Approximate values from a learned model (not first-principles results)

Calculations on Ag2CsPO4 (P1) with ML-r2SCAN yield a highest piezoelectric d constant for shear deformation of 16 pC/N.

Calculations on R-3m RbSmS2(10-11) on F-43m CdS(110) with ML-r2SCAN+rVV10 with HSE06 band edges (remark: 4f levels left out) yield a conduction band offset E<sub>c</sub>(RbSmS<sub>2</sub>) − E<sub>c</sub>(CdS) of 1.0 eV.

With ML-r2SCAN+rVV10, we obtain for a film of In(101) on Pd(100) a work function of In minus that of Pd of -1.2 eV.

With ML-r2SCAN+rVV10 with HSE06 band edges, we obtain for F on Se's site in Ag3NbSe2S2 (Cmm2) (in the growth that favours it most) (remark: further charges may be stable) a formation energy E<sub>f</sub> of the defect with charge +1 for a Fermi level at the top of the valence band of 1.3 eV.

Calculations on a film of ScF<sub>3</sub>(110) on AgInS<sub>2</sub>(110) with ML-r2SCAN+rVV10 yield an interface dipole Δ of 1.4 eV.

Calculations on CoNi2Cu (P-6m2) with ML-r2SCAN yield an elastic stiffness constant C<sub>11</sub> of 359 GPa.

Calculations on CsIrSe<sub>2</sub> (Fd-3m) with ML-r2SCAN+rVV10 yield a net magnetization of 0.00 μB per atom.

With ML-r2SCAN, we obtain for InNi<sub>4</sub>Se<sub>8</sub> (F-43m) a slope of ln(magnetic moment) vs. ln(volume) of 1.6.